Calculated results with some random noise added

Calculations on Si_Al bound to a nearest-neighbour Al vacancy in charge state -2 in Al2O3 (space group C2/m) (θ-phase) with approximate HSE06 yield a hopping barrier for long-range diffusion (along [0 1 0]) of 3.48 eV. With approximate HSE06, we obtain for the -1 state of interstitial B in C (diamond-cubic, unpaired electrons: 2) a hopping barrier for long-range diffusion (in all three dimensions) of 4.15 eV. With approximate r2SCAN, we obtain for Si migration by the interstitial mechanism in GeO2 (space group P42/mnm) (rutile, charge +4) a migration barrier (along [0 0 1]) of 1.52 eV. Calculations on C on Si's site next to C on Si's site in 4H-SiC with approximate HSE06 yield a binding energy (positive if they attract) (C_Si(0) + C_Si(0) → C_Si–C_Si(0)) of -0.48 eV. With approximate r2SCAN, we obtain for Ta-site Ru with an adjacent Ta vacancy in TaC (rock-salt) (remark: The lowest form has the vacancy as far from the guest as the definition allows, so they may repel, and be kept together only by the definition) a migration energy (in all three dimensions) of 5.08 eV. With approximate HSE06, we obtain for S on N's site next to interstitial N in wurtzite GaN a ε(+1/0) − E_V of 0.88 eV. With approximate HSE06, we obtain for a complex of carbon replacing a silicon atom and a missing silicon atom in β-Si3N4 (remark: some electrons of C_Si–v_Si(-6) may be the host's own; C_Si–v_Si(-6) may not be converged; C_Si–v_Si can rearrange into a lower defect; C_Si(-4) can rearrange into a lower defect; some electrons of C_Si(-4) may be the host's own; C_Si(-4) may not be converged; v_Si(-4) may not be converged; v_Si can rearrange into a lower defect) a binding energy (positive if they attract) (Fermi level at the conduction band's bottom) of -2.27 eV. Calculations on migration of interstitial zirconium in Si (space group Fd-3m) (diamond-cubic, charge +1, unpaired electrons: 3) with approximate r2SCAN (remark: If the spin changes on the way, to 1 unpaired electrons, the barrier in r2SCAN could be as low as 2.15 eV; If the spin changes on the way, to 1 unpaired electrons, the barrier in HSE06 could be as low as 2.20 eV) yield a migration barrier (in all three dimensions) of 2.34 eV. Calculations on silicon replacing an yttrium atom next to zirconium in place of one yttrium atom in cubic Y2O3 (space group Ia-3) with approximate HSE06 yield a complex binding energy for total charge +3 of 0.07 eV. With approximate HSE06, we obtain for a complex of Ga at a Zn site and the Zn vacancy in wurtzite ZnO (space group P63mc) a binding energy (positive if they attract) (Ga_Zn(+1) + v_Zn(-1) → Ga_Zn–v_Zn(0)) of 0.84 eV. With approximate HSE06, we obtain for the H interstitial as a nearest neighbour of the V_La defect in rhombohedral LaAlO3 (remark: the host may rearrange around v_La–H_i(+1); the host may rearrange around v_La–H_i(0)) a +1/0 level below the conduction band minimum of 5.2 eV. Calculations on the Ti_B–V_B complex with charge -2 in BAs (space group F-43m) (zinc-blende) with approximate r2SCAN (remark: In r2SCAN, at the lowest form, the triplet lies only +0.22 eV from the closed shell before it relaxes, and it has a path only in the smaller cell) yield a migration barrier (in all three dimensions) of 3.9 eV. Calculations on the B_Si-P_Si complex in hafnon (HfSiO4) with approximate HSE06 (remark: some electrons of B_Si–P_Si(-4) may be the host's own; B_Si–P_Si(-4) may not be converged) yield a -2/-4 thermodynamic level (from VBM) of 6.42 eV. Calculations on the -2 state of Si(Ge) diffusing via V(Ge) in Ge (diamond-cubic, unpaired electrons: 2) with approximate r2SCAN (remark: The lowest form has the vacancy as far from the guest as the definition allows, so they may repel, and be kept together only by the definition; At the lowest form or the saddle a carrier is only weakly bound, and spreads over much of the supercell; If the spin changes on the way, to 0 unpaired electrons, the barrier in r2SCAN could be as low as 0.39 eV; If the spin changes on the way, to 0 unpaired electrons, the barrier in HSE06 could be as low as 0.41 eV) yield a long-range migration barrier (in all three dimensions) of 0.41 eV. With approximate HSE06, we obtain for a nearest-neighbor pair of a V_Si vacancy and substitutional Zr on the Si sublattice in α-quartz SiO2 (remark: Zr_Si–v_Si(-2) can rearrange into a lower defect; Zr_Si–v_Si(-2) may not be converged; Zr_Si–v_Si can rearrange into a lower defect) a transition level above valence band (-1/-2) of 5.82 eV. With approximate r2SCAN, we obtain for the -1 state of P in interstitial configuration in CdTe (space group F-43m) (zinc-blende) (remark: In r2SCAN, at the highest saddle, a mostly filled level lies 0.28 eV above the host's conduction edge, so with that method's gap the defect may not hold this charge there) a migration energy (in all three dimensions) of 0.26 eV. With approximate HSE06, we obtain for a missing Se atom next to a missing Zn atom in zinc-blende ZnSe (remark: the host may rearrange around v_Se–v_Zn(+2)) a defect-pair binding energy for v_Se(+2) + v_Zn(0) → v_Se–v_Zn(+2) of 1.29 eV. With approximate HSE06, we obtain for a complex of Ge substituting for Ga and Ti substituting for Ga in β-Ga2O3 a position of the +2/+1 level above the VBM of 3.3 eV. With approximate HSE06, we obtain for a nearest-neighbor pair of a silicon vacancy and an oxygen vacancy in Si2N2O (space group Cmc21) (remark: v_Si can rearrange into a lower defect) a pair binding energy at total charge -1 of 3.83 eV. Calculations on a vacant Zr site in the first coordination shell of the W_Hf substitutional defect in HfZrO4 (space group Pc) (an ordered alloy) with approximate HSE06 (remark: the host may rearrange around W_Hf–v_Zr(+1); a level of W_Hf–v_Zr may be missing) yield a +1/0 level below the conduction band minimum of 3.34 eV. Calculations on a complex of aluminum in place of one scandium atom and zirconium at a scandium site in cubic Sc2O3 (space group Ia-3) with approximate HSE06 yield a transition level above valence band (0/-1) of 4.89 eV. With approximate HSE06, we obtain for oxygen substituting for sulfur paired with a H_i interstitial in 2H-WS2 (space group P63/mmc) a transition level above valence band (+1/0) of 1.16 eV. Calculations on Nb on Hf's site next to a vacancy of O in monoclinic HfO2 with approximate HSE06 yield a thermodynamic -2/-3 level above the valence band of 5.39 eV. With approximate HSE06, we obtain for a vacancy on the P site beside S in place of one P atom in ZB InP (remark: the host may rearrange around S_P–v_P(0)) a E(+2/0) − E_VBM of 1.09 eV.